Neural-network predictions for possibly hypothetical materials (not first-principles results):

ferroelectric NaNO2 by ML-DFT (r2SCAN) -> high-frequency dielectric constant 2.2
Pb2TiO7Te2ClF in P21, No. 4 by ML-hybrid DFT (HSE06) -> high-frequency dielectric constant 4.5
Zn2TeS in I-42d, No. 122 by ML-r2SCAN+rVV10 -> electron effective mass 0.16 m_0
Sr3SbPd13Au5 in Amm2, (111) surface by ML-RPBE -> RPBE adsorption energy of N 0.9 eV
non-crystalline Sc–Ge–As (41 at.% Sc, 47 at.% Ge and 12 at.% As) by ML-r2SCAN with HSE06's shift (remark: a learned potential made the glass; this method failed a lab check) -> estimated Tauc optical gap 1.9 eV
CdAg2SiO3S in Cm, No. 8, neutral Ag vacancy defect, under silver-rich conditions by ML-r2SCAN+rVV10 -> formation enthalpy 0.6 eV
AlB3C3 in P21/c by ML-DFT (r2SCAN) -> electron effective mass 0.6 m_0
Gd2O2(SiN2) in P-3m1 by ML-DFT (r2SCAN) (remark: without LO-TO splitting) -> ω_max(Γ) 945 cm-1
La2Pd4P3 in I-4m2 by ML-DFT (r2SCAN) -> K_0 126 GPa
GeC6P2H18Cl4 in P21/c, No. 14, (100)-oriented surface by ML-r2SCAN+rVV10 -> specific surface energy 0.1 J m-2
W5Bi2Ba3O21 in P63/mmc, No. 194 by ML-r2SCAN+rVV10 -> ΔE_f -2.5 eV atom⁻¹
non-crystalline P0.49Sc0.34Bi0.17Ox by ML-r2SCAN+rVV10 (remark: a learned potential made the glass) -> E_form -2.8 eV atom⁻¹
trigonal SrMg2As2 (0001) covered by rhombohedral GeSb2Te4 (0001) by ML-r2SCAN+rVV10 (remark: this method failed a lab check) -> work of separation 0.4 J m-2
tetragonal Ca4As2O (001)/4H SiC (0001)A interface by ML-r2SCAN+rVV10 with HSE06 band edges -> valence band lineup (Ca4As2O measured from SiC) 0.5 eV
Cr22CoCd7S40 in Cm, No. 8 by ML-DFT (r2SCAN) -> estimated energy band gap 0.5 eV
Cu2Tl3Na5Rb2S6 in P21/c, No. 14 by ML-hybrid DFT (HSE06) -> estimated energy band gap 1.7 eV